β-Al0.25In0.25Ga1.5O3–β-(In0.125Ga0.875)2O3 heterointerface, (010) orientation, at the in-plane lattice constant of β-Al0.25In0.25Ga1.5O3 by an ML model of a dielectric-dependent hybrid with spin–orbit coupling (remark: this method failed a lab check) -> barrier height for electrons going from the first layer to the second layer -0.21 eV
K2BaNpO5 (space group Immm) by ML-r²SCAN -> conduction-band effective mass 3.6 mₑ
Cs2Mg2(SO4)3 (space group P2_13), (100) face by ML-r²SCAN -> valence band maximum below the vacuum level 6.48 eV
Sr2VO2F5 (space group P-1) by ML-r²SCAN (remark: without LO-TO splitting) -> highest optical phonon frequency at Γ 1024 1/cm